# ML estimates for real and hypothetical materials (not simulated directly)

At the ML-HSE06 with spin–orbit coupling level, an AlxGa1−xAs (x = 0.5)/Hg0.25Zn0.75S0.5Te0.5 heterostructure on GaAs(110) (remark: this method failed a lab check) shows an E_c(second layer) - E_c(first layer) of -0.47 eV.

According to ML-r2SCAN with HSE06 band edges, a Zr dopant on a Sc site in InSc3S6 (R3) (at the allowed chemical potentials that minimize its formation energy) (remark: further charges may be stable) has a defect formation enthalpy with the Fermi energy at midgap of -0.32 eV.